Approximate values from a learned model for possibly hypothetical materials:

According to ML-hybrid DFT (HSE06), Cu16La7O32V [P2] has a formation energy of -1.7 eV per atom.